Surrogate-model predictions

ML-predicted HSE06 predicts that Nb on Hf's site next to Ti on Hf's site in monoclinic HfO2 (P21/c) (remark: shallow levels aren't counted) has a (-2/-3) thermodynamic transition level above the valence band edge of 5.49 eV.
ML-predicted HSE06 predicts that a pair made of the oxygen interstitial and the chromium interstitial (O_i–Cr_i) in 3C-CSi (F-43m, No. 216) (remark: shallow levels aren't counted) has a (+1/0) thermodynamic transition level above the valence band edge of 2.13 eV.